Values estimated by a neural network for known or invented materials

ML-DFT (r2SCAN) run on Sc4Bi6S6O33 (P-6) finished: optical dielectric constant = 3.88
an ML model of a dielectric-dependent hybrid+SOC run on Sr0.5Pb0.5HfO3/BiYO3 on YScO3(001) (remark: this method failed a lab check) finished: conduction band offset ΔEc (positive if lower in Sr₀.₅Pb₀.₅HfO₃) = -0.12 eV
ML-DFT (r2SCAN) run on Na2NpV2CuO10 (P-1) finished: electron effective mass m* = 6.7 m_0
ML-DFT (r2SCAN) run on RhPd₂Ga₈ (#12) finished: predicted energy band gap = 0.00 eV
ML-r²SCAN+rVV10 run on Cu₂CdGeTe₃S (#8) (remark: without LO-TO splitting) finished: ω_max(Γ) = 321 1/cm
ML-DD-RSH-CAM run on AlPS4 (P-42c), F on S's site (remark: further charges may be stable) finished: (0/-) level relative to the valence band maximum = 2.46 eV
ML-r²SCAN and r²SCAN+rVV10 run on Mg4Te3Br2 (I-4m2) finished: optical dielectric constant = 4.12
ML-DFT (r2SCAN) run on SrLiP (#189), Li and Sr on each other's sites, charge: 0 finished: site-exchange energy for two neighboring atoms = 2.16 eV